A fitted model's guesses for possibly hypothetical materials

Calculations on MgAg4Br6 (I-42m) with ML-r2SCAN+rVV10 yield a hole mass of 2.03 m_0.

Calculations on Ag1 Bi1 Mg1 S3 (P21/m) with ML-DFT (r2SCAN) yield a hole mass of 0.94 m_0.

Calculations on Ag2 Np1 Se4 Tl2 (C2/m) with ML-r2SCAN+rVV10 yield a hole mass of 1.03 m_0.

Calculations on RbEuP4O12 (P21/c) with ML-DFT (r2SCAN) yield a hole mass of 32 m_0.

Calculations on Zn2CdH40C26S3O8 (C2/m) with ML-DFT (r2SCAN) yield a hole mass of 8.2 m_0.

Calculations on Gd2 O5 Sn1 (Pbam) with ML-DFT (r2SCAN) yield a hole mass of 2.78 m_0.

Calculations on Cd3 I2 O2 (P21/c) with ML-DFT (r2SCAN) yield a hole mass of 1.17 m_0.

Calculations on O3 Pt1 Ra2 (Immm) with ML-DFT (r2SCAN) yield a hole mass of 1.56 m_0.

With ML-DFT (r2SCAN), we obtain for Rb2 S7 U2 (R-3) a hole mass of 1.99 m_0.

Calculations on As1 In1 S4 Tl2 (P63/mmc) with ML-r2SCAN, averaged at 300 K, over all directions yield an avg. mh* of 0.64 m_0.

Calculations on Cl6 Cr1 Na3 (P-31c) with ML-r2SCAN+U+rVV10 yield a hole mass of 9.4 m_0.

Calculations on Ac1 H1 O1 (P63/mmc) with ML-DFT (r2SCAN) yield a hole mass of 1.24 m_0.

With ML-r2SCAN+rVV10, we obtain for C38H32As2 (P1) a hole mass of 7.6 m_0.

Calculations on Ca3 Cd2 H3 P3 Zn1 (C2/c) with ML-DFT (r2SCAN) yield a hole mass of 0.55 m_0.

Calculations on Br2 Cl11 K1 Sr6 (C2/m) with ML-r2SCAN+rVV10 yield a hole mass of 5.5 m_0.

With ML-DFT (r2SCAN), we obtain for MgZn2(OH)6·2H2O (P21/c) a hole mass of 9.3 m_0.